Q: What does ML-r2SCAN+rVV10 give for non-crystalline Hf-La-Al-O-N (cation ratio Hf:La:Al = 57:36:7, N/(N+O) = 0.55) (remark: a learned potential made the glass)?
A: The elastic modulus is 114 GPa.